Output of a DFT surrogate for real and hypothetical materials (not calculations):

Tb$_3$CuSiS$_7$ (No. 173), neutral copper-site vacancy, Cu-rich growth conditions by ML-r2SCAN => E$_{form}$ 1.37 eV
Mg$_{15}$Ni$_{16}$CrO$_{32}$ (No. 139) by ML-r²SCAN+U => modulus of rigidity 119 GPa
NaPu₃Tl₂Br₁₂ (P3̄1m, No. 162) by ML-r²SCAN+U+rVV10 => CBM effective mass 29 m_0
Cu with Ba in solid solution (550 K) by ML-r2SCAN => ΔG$_{seg}$ (bulk → GB) -2.32 eV
Ba$_2$IrSi (No. 160) by an ML model of the bands' velocities (r²SCAN, with PBEsol's spin-orbit correction) => r2SCAN plasma frequency 2.94 eV
In$_x$Ga$_{1-x}$As (x = 0.5)/CdSe heterostructure on InP(110) by ML-HSE06 with spin–orbit coupling (remark: this method failed a lab check) => conduction band offset of CdSe with respect to In$_{0.5}$Ga$_{0.5}$As 0.02 eV
non-crystalline (Ta$_2$O$_5$)$_{0.412}$(GeO$_2$)$_{0.336}$(Nb$_2$O$_5$)$_{0.115}$(MgO)$_{0.137}$ by ML-r²SCAN+rVV10 (remark: a learned potential made the glass) => modulus of elasticity in tension 83 GPa
non-crystalline (SiO$_2$)$_{0.81}$(La$_2$O$_3$)$_{0.113}$(Ta$_2$O$_5$)$_{0.077}$ by ML-r2SCAN (remark: a learned potential made the glass) => estimated E$_g$ including tail states 4.22 eV
Au(001) on WB(112) (α-MoB structure) by ML-r²SCAN+rVV10 (remark: this method failed a lab check) => W$_{sep}$ 2.72 J m-2
Ti$_2$AlC–CdZnTe$_2$ (110) interface by ML-r2SCAN => interfacial energy γ 0.11 J m-2
Li$_3$AlZn$_3$Co$_2$ (No. 69) by ML-r²SCAN, quasi-harmonic to first order => r²SCAN orientation-averaged coefficient of linear thermal expansion at 300 K 21.7 ppm/°C
LaVO$_4$ (lanthanum vanadate) (No. 141), neutral oxygen-site vacancy, O-rich growth conditions by ML-r2SCAN => E$_{form}$ 5.75 eV
GaP/Hg0.3125Zn0.6875S0.5Se0.5 on ZnTe(110) by ML-HSE06 with spin–orbit coupling (remark: this method failed a lab check) => valence band offset of GaP with respect to Hg$_{0.3125}$Zn$_{0.6875}$S$_{0.5}$Se$_{0.5}$ 0.54 eV
RbHfReN4 (R-3m), at 300 K by ML-r2SCAN => isotopically pure lattice thermal conductivity 2.73 W/m-K
Pt$_3$Mo in contact with amorphous Al$_2$O$_3$ by ML-r2SCAN (remark: a learned potential made the glass; this method failed a lab check) => eWF 5.03 eV
NaTlO (No. 12) by ML-r2SCAN => high-frequency dielectric constant ε$_∞$ (r2SCAN) 5.56